Surrogate-model predictions

P6/mmm HfB2(10-11) on P63/mmc Ta2AlC(0001)
functional: surrogate r²SCAN+rVV10
work of interfacial separation: 4.82 J m-2

cubic YZn(100)/rhombohedral KSmS₂(0001)
functional: surrogate r²SCAN+rVV10
remark: this method failed a lab check: work of separation
work of interfacial separation: 0.65 J m-2

Ni(111)/Sc-terminated ScB₂(112̄1) interface
functional: surrogate r²SCAN+rVV10
remark: this method has passed no lab check, and failed one on pairs that react
work of separation (WoS): 3.1 J m-2

hexagonal Zr(101̄1)/cubic GeTe(100)
functional: surrogate r²SCAN+rVV10
remark: this method failed a lab check: work of separation
work of interfacial separation: 2.92 J m-2

cubic ErMg(111)/cubic LuIr₂(111)
functional: surrogate r²SCAN+rVV10
work of interfacial separation: 4.57 J m-2

cubic Cu₃Au(111)/cubic CdTe(111)B
functional: surrogate r²SCAN+rVV10
remark: this method failed a lab check: work of separation
work of interfacial separation: 1.19 J m-2

Fm-3m Rb2Te(110) on Fd-3m CoCr2O4(110)
functional: surrogate r²SCAN+rVV10
work of interfacial separation: 1.11 J m-2

Fd-3m YNi2(111) on I4/mcm CuAl2(110)
functional: surrogate r²SCAN+rVV10
work of interfacial separation: 3.53 J m-2